Y3CuS5 (C2/m, no. 12); ML-DFT (r2SCAN); mean electron effective mass: 0.64 m_e
RaAl4S7 (P-62m); ML-DFT (r2SCAN); mean electron effective mass: 0.52 m_e